Inset: CdGaAsS; ML-estimated energy gap = 1.64 electronvolts.
The ML-estimated bulk modulus B of Zn<sub>2</sub>TeS [I-42d] equals 65 GPa.
The room-temperature ML-estimated room-temperature thermal conductivity in NbSi2Ni4 is 9.6 W/(m K).
Worth remembering: LaGe2SbPtO10 has an ML-estimated nanoindentation hardness of 2.7 gigapascals.
PtSb<sub>3</sub> -> ML-estimated thermal conductivity: 6.5 W/(m K)
What's the ML-estimated band gap of Cl<sub>3</sub>Sc<sub>0.97</sub>Y<sub>0.03</sub>? It's 5.95 electron-volts.
P6<sub>3</sub>/m Ca<sub>3</sub>Cr<sub>0.96</sub>P<sub>0.04</sub>N<sub>3</sub>H<sub>0.22</sub> is characterized by an ML-estimated energy gap of 0.89 eV.
Q: What is the ML-estimated band gap of Hf<sub>6</sub>Se<sub>2</sub>SN<sub>6</sub>?
A: 2.85 electron volts.
The ML-estimated volume per atom of Cs<sub>4</sub>C<sub>12</sub>S<sub>4</sub>I<sub>2</sub>Br<sub>2</sub>O<sub>2</sub> has a value of 26 Å³.
Near room temperature, the ML-estimated polycrystalline bulk modulus of CMo2Si is 250 GPa.
Meanwhile, the ML-estimated a-axis length of K<sub>2</sub>BaCe<sub>2</sub>O<sub>6</sub> [I4/mmm] is 4.933 Å.
The room-temperature ML-estimated atomic volume Ω of I4/mmm DySi2Cr2 is 16.16 Å³ per atom.